Estimates from a network trained on simulations for materials that may not exist

Sr$_{4}$Sb$_{2}$O (I4/mmm) / ML-r²SCAN+rVV10 / c-axis electron effective mass 0.90 m_e